# Learned estimates of DFT results for possibly hypothetical materials (not calculations)

We ran ML-r²SCAN+rVV10 with HSE06 band edges on 1L-HfS₂ contacted by Rh(111) (remark: this method failed a lab check) and found that its n-type Schottky barrier is 0.55 eV. When the β-Ga₁.₇₅In₀.₂₅O₃/β-In₀.₅Al₀.₅GaO₃ interface on a (010) β-AlIn₀.₅Ga₀.₅O₃ substrate is calculated with an ML model of a dielectric-dependent hybrid with spin–orbit coupling (remark: this method failed a lab check), the CBO (second layer − the first layer) is 0.15 eV. We ran ML-DFT (r2SCAN) on ScPt₃Al₂ (P6₃/mmc) and found that its predicted band gap is 0.00 eV. When the (010) face of double perovskite Sr₂TbRuO₆ is calculated with ML-DFT (r2SCAN) (remark: 4f levels left out), the VBM depth below vacuum is 5.17 eV. When LaPt₂ (I4/mmm) is calculated with ML-DFT (r2SCAN), the ρ(300 K) is 12.7 micro-ohm cm. When the Ba₂SnO₄(001)/Cu₃NbS₄(110) interface is calculated with ML-r²SCAN+rVV10 with HSE06 band edges, the VBO (film − the substrate) is -0.80 eV. We ran ML-r²SCAN with HSE06's shift on amorphous Si46Al40Lu14 oxynitride with 42% N (remark: a learned potential made the glass; this method failed a lab check) and found that its predicted Tauc optical gap is 4.88 eV. We ran ML-r²SCAN, quasi-harmonic to first order on Y4RhSe2S (P2/m) and found that its mean linear thermal expansion coefficient at 300 K from r2SCAN is 11.2 ppm/K. We ran ML-r²SCAN+rVV10 with HSE06 band edges on the HfS₂(0001)/KLaS₂(0001) interface and found that its VBO (film − the substrate) is -1.19 eV. When the Sr₀.₅Ba₀.₅ZrO₃/SrHfO₃ interface on a (001) BiScO₃ substrate is calculated with an ML model of a dielectric-dependent hybrid with spin–orbit coupling (remark: this method failed a lab check), the CBO (second layer − the first layer) is 0.80 eV. We ran ML-DFT (r2SCAN) on Zr₂RhCa (P4/mmm) and found that its predicted band gap is 0.00 eV. When the (110) face of La₂Cu₃Zn₂ (Cmcm) is calculated with ML-r²SCAN+rVV10, the γ_surf is 1.25 J/m2. When SrCl2 (P-62m) is calculated with ML-hybrid DFT (HSE06), the ion-clamped dielectric constant is 3.03. We ran an ML model of the study of adsorption in HSE06 (starting from r²SCAN's structures) on the (2̄21) face of Cs₄Na₃CuHg₄Te₂Se₆ (P1) and found that its energy of adsorption of CO from the Heyd–Scuseria–Ernzerhof (HSE06) functional is -0.31 eV. We ran ML-DFT (r2SCAN) on the a-HfO₂–largely disordered BeNb interface, with 2 O/nm² at the interface (remark: a learned potential made the glass) and found that its work of adhesion W_ad for rigid separation is 3.42 J/m2. We ran ML-DFT (r2SCAN) on YTaO4 (P2/c) (temperature: 300) and found that its isotropic average of the lattice thermal conductivity tensor at 300 K without isotopic disorder (phonon Boltzmann equation, r2SCAN meta-GGA) is 7.0 W/(m·K).